Surrogate-model predictions for materials that may not exist.

* rhombohedral CaSn2O6H6 (R-3): ML-r²SCANh optical dielectric constant 3.16
* triclinic Ir2Ti6MnSr7O24 (P1): ML-HSE06 optical dielectric constant 5.57
* tetragonal GaFeMg2O5 (I4/mmm): ML-r²SCAN+U and HSE06 optical dielectric constant 3.75
* TlIn3Bi12O24 (Ia-3): ML-r²SCAN optical dielectric constant calculated with r2SCAN 5.63
* cubic Al3P3N8 (P4_332): ML-r²SCAN optical dielectric constant calculated with r2SCAN 4.79
* triclinic TiGaNaGeO6 (P1): ML-r²SCAN optical dielectric constant calculated with r2SCAN 3.59
* Ba6Ga2W3O18 (R-3m): ML-r²SCAN optical dielectric constant 4.44
* triclinic ReW4Nb7O32 (P1): ML-r²SCAN optical dielectric constant calculated with r2SCAN 5.86
* monoclinic Os2La3O10 (C2/m): ML-HSE06 optical dielectric constant 6.40
* orthorhombic Zr3TeS5 (Pnma): ML-r²SCAN optical dielectric constant calculated with r2SCAN 9.8
* orthorhombic C2H3N5O2 (P2_12_12_1): ML-HSE06 optical dielectric constant 2.66
* K3Na6PuFe3O9 (P42/mnm): ML-HSE06 optical dielectric constant 3.22
* hexagonal Fe3ScO6 (P6_322): ML-HSE06, on the structure from r²SCAN HSE06 electronic dielectric constant 5.51
* orthorhombic Sn2HfO6 (Pnma): ML-r²SCAN optical dielectric constant calculated with r2SCAN 4.30
* NaBiS2 (Ccc2): ML-HSE06 optical dielectric constant 8.3
* cubic Ca3RaO4 (Pm-3m): ML-r²SCAN0 optical dielectric constant 3.45
* triclinic SrBrF5 (P-1): ML-PBE0 optical dielectric constant 2.16
* monoclinic Sn2Ca3SrS18 (C2): ML-r²SCAN optical dielectric constant 5.47
* rhombohedral ZrSi4Sn3O16 (R3): ML-HSE06, on the structure from r²SCAN HSE06 electronic dielectric constant 3.12
* rhombohedral Hf5SrBa4O15 (R-3m): ML-r²SCAN optical dielectric constant 4.30
* orthorhombic Sn2Pb2AuCs3 (Pmmn): ML-r²SCAN optical dielectric constant 9.3
* monoclinic AgFe3In3Sb5Se5 (P2_1/c): ML-HSE06, on the structure from HSEsol HSE06 electronic dielectric constant 18.8
* hexagonal Ce3Bi2O9 (P6_3/m): ML-r²SCAN optical dielectric constant 6.34
* orthorhombic TiB2O5 (Amm2): ML-HSE06 optical dielectric constant 3.20
* NiH3IO6·6H2O (Pc): ML-r²SCAN optical dielectric constant 2.68
* triclinic C18H22CuN4O8 (P-1): ML-r²SCAN and r²SCAN+rVV10 optical dielectric constant 2.89
* Si24O47 (P2): ML-HSE06 optical dielectric constant 2.22
* NiCo4O8 (C2/m): ML-r²SCAN+U and HSE06 optical dielectric constant 7.15
* orthorhombic Cu3B6O12·H2O (Fdd2): ML-r²SCAN optical dielectric constant 3.53
* monoclinic Pr2PoSeO (Pm): ML-r²SCAN optical dielectric constant calculated with r2SCAN 7.56
* NaMnF6 (P-1): ML-HSE06 optical dielectric constant 2.58
* monoclinic MgCu2O4 (P2/c): ML-r²SCAN optical dielectric constant 7.82